At the ML-hybrid DFT (HSE06) level, substitutional indium on the tin site in Ga4SnO7 (space group #31) (remark: further charges may be stable) shows a (0/+) defect level above the top of the valence band of 1.11 eV. At the ML-DD-RSH-CAM level, an arsenic vacancy defect in Na6O(AsO4)I (space group #216) (remark: further charges may be stable) shows a (0/+) defect level above the top of the valence band of 3.20 eV. At the ML-r2SCAN with HSE06 band edges level, F on O's site in NaPr(SeO4)2 (space group P-1) (remark: further charges may be stable; 4f levels left out) shows a (0/+) defect level above the top of the valence band of 2.68 eV. At the ML-r2SCAN with HSE06 band edges level, substitutional nickel on the magnesium site in MgGeN2 (space group #33) (remark: further charges may be stable) shows a (0/+) defect level above the top of the valence band of 1.12 eV. According to ML-r2SCAN with HSE06 band edges, substitutional selenium on the phosphorus site in BaAu2P4 (space group #70) (remark: further charges may be stable) has a (0/+) defect level above the top of the valence band of 0.63 eV. At the ML-hybrid DFT (HSE06) level, hydrogen at an interstitial site in Sr2GaTaO6 (space group #12) (remark: further charges may be stable) shows a (0/+) defect level above the top of the valence band of 4.44 eV. At the ML-hybrid DFT (HSE06) level, substitutional hydrogen on the oxygen site in CuNb3O8 (space group #14) (remark: further charges may be stable) shows a (0/+) defect level above the top of the valence band of 1.09 eV. At the ML-r2SCAN with HSE06 band edges level, P on Ga's site in Ga3AlP4 (space group P-43m) (remark: further charges may be stable) shows a (0/+) defect level above the top of the valence band of 1.37 eV. At the ML-DD-RSH-CAM level, substitutional iridium on the tantalum site in Ba5Ta4O15 (space group #164) (remark: further charges may be stable) shows a (0/+) defect level above the top of the valence band of 1.64 eV. According to ML-hybrid DFT (HSE06), substitutional phosphorus on the nitrogen site in CaSnN2 (space group #119) (remark: further charges may be stable) has a (0/+) defect level above the top of the valence band of 0.66 eV. At the ML-hybrid DFT (HSE06) level, substitutional lanthanum on the calcium site in orthorhombic KCaF3 (space group #62) (remark: further charges may be stable) shows a (0/+) defect level above the top of the valence band of 8.36 eV. At the ML-hybrid DFT (HSE06) level, a fluorine self-interstitial in LiTaF6 (space group #148) (remark: further charges may be stable) shows a (0/+) defect level above the top of the valence band of 1.31 eV. At the ML-hybrid DFT (HSE06) level, hydrogen at an interstitial site in ordered CdSe0.25S0.75 (space group #160) (remark: further charges may be stable) shows a (0/+) defect level above the top of the valence band of 1.70 eV. According to ML-r2SCAN+rVV10 with HSE06 band edges, an oxygen vacancy defect in Mo7H10Rh3FNO12Ta3 (space group #2) (remark: further charges may be stable) has a (0/+) defect level above the top of the valence band of 0.79 eV. According to ML-DD-RSH-CAM, an oxygen vacancy defect in Cd2BeO3 (space group #113) (remark: further charges may be stable) has a (0/+) defect level above the top of the valence band of 2.67 eV. At the ML-hybrid DFT (HSE06) level, a strontium vacancy defect in BaSrNb4O12 (space group #2) (remark: further charges may be stable) shows a (0/+) defect level above the top of the valence band of 1.08 eV.